Machine-learning estimates, not calculations

cubic PtIn2(111) deposited on orthorhombic BaSiO3(001); ML-r2SCAN+rVV10 (remark: this method failed a lab check: work of separation); work of separation: 0.58 J/m2
rhombohedral CaPdF6(01-12) deposited on cubic KMgH3(110); ML-r2SCAN+rVV10; work of separation: 1.18 J/m2